Rough figures, taken from calculations and perturbed at random

Compound & Space group & Case & Functional & Remark & Result \\
\hline
hexagonal La2O3 & P-3m1 & Al on La's site next to Y on La's site & approximate HSE06 & a level of Y_La(-1) may be missing & Fermi-level-dependent binding energy at the conduction band's bottom -0.01 eV \\
β-Ga2O3 & - & extra O atom between lattice sites with a single F atom replacing O as its nearest neighbour & approximate HSE06 & the host may rearrange around F_O–O_i(+2) & binding energy (positive if they attract) (F_O(+1) + O_i(+1) → F_O–O_i(+2)) 0.07 eV \\
monoclinic HfO2 & - & nearest-neighbor pair of substitutional silicon on the hafnium sublattice and indium at a hafnium site & approximate HSE06 & the host may rearrange around In_Hf–Si_Hf(+2); the host may rearrange around In_Hf(+1) & association energy for In_Hf(+1) + Si_Hf(+1) → In_Hf–Si_Hf(+2) 0.78 eV \\
β-Si3N4 & P63/m & first-neighbour pair formed by the B-on-Si substitution and Si occupying one N site & approximate HSE06 & B_Si–Si_N(0) can rearrange into a lower defect; B_Si–Si_N can rearrange into a lower defect & charge-neutral pair binding energy 4.25 eV \\
InGaZnO4 & P2/m & single Si atom replacing Ga paired with substitutional Zn on the Ga site at nearest-neighbour distance, an ordered alloy & approximate HSE06 & - & binding energy associated with Si_Ga(+1) + Zn_Ga(0) → Si_Ga–Zn_Ga(+1) -0.1 eV \\
wurtzite AlN & - & Be at a site normally held by Al in the first coordination shell of one Zr atom in place of a host Al atom & approximate HSE06 & - & binding energy for all-neutral constituents 4.01 eV \\
bixbyite In2O3 & Ia-3 & N_O-V_O pair & approximate HSE06 & - & binding energy at E_F = mid-gap 0.36 eV \\
Ge-I & - & N_Ge substitutional defect paired with P on the Ge sublattice at nearest-neighbour distance & approximate HSE06 & - & binding energy (positive if they attract) (between neutral defects) 1.69 eV \\
rock-salt MgO & - & Al on Mg's site next to a vacancy of O & approximate HSE06 & - & Fermi-level-dependent binding energy at the valence band's top -0.61 eV \\
wurtzite GaN & P63mc & nearest-neighbor pair of an extra, interstitial Be atom and Be replacing a Ga atom & approximate HSE06 & - & reaction energy gain for Be_Ga(-1) + Be_i(+2) → Be_Ga–Be_i(+1) 1.82 eV \\
monoclinic ZrO2 & P21/c & Sc in place of one Zr atom beside Ga substituting for Zr & approximate HSE06 & - & energy gain upon Ga_Zr(-1) + Sc_Zr(-1) → Ga_Zr–Sc_Zr(-2) 0.24 eV \\
zinc-blende GaAs & - & C_As substitution next to a N_As substitution & approximate HSE06 & - & binding energy (attraction positive) for C_As(-1) + N_As(0) → C_As–N_As(-1) 0.18 eV \\